Calculated results with some random noise added

When the 1NN complex of N at a site normally held by O with the Li_i defect in monoclinic HfO2 is calculated with approximate HSE06, the charge-neutral pair binding energy is 3.98 eV.
We ran approximate HSE06 on As on Si's site next to C on O's site in α-quartz SiO2 (remark: As_Si–C_O can rearrange into a lower defect) and found that its neutral complex dissociation energy is 3.72 eV.
We ran approximate HSE06 on the C_O-Ti_Ga complex in monoclinic Ga2O3 and found that its binding energy of the complex formed via C_O(0) + Ti_Ga(+1) → C_O–Ti_Ga(+1) is -0.47 eV.
When the Ca_Zr-Y_Zr pair in monoclinic ZrO2 is calculated with approximate HSE06 (remark: the host may rearrange around Ca_Zr–Y_Zr(-1)), the transition level above valence band (-1/-3) is 1.01 eV.
We ran approximate HSE06 on a complex of interstitial C and an extra, interstitial O atom in 4H-SiC and found that its energy gain upon C_i(0) + O_i(0) → C_i–O_i(0) is 3.23 eV.
We ran approximate HSE06 on an O vacancy beside substitutional Ta on the Hf sublattice in Hf0.5Zr0.5O2 in hafnia's polar orthorhombic form, with Hf and Zr in alternate (001) planes (remark: some electrons of Ta_Hf(-3) may be the host's own) and found that its binding energy of the pair in charge state -3 is 0.9 eV.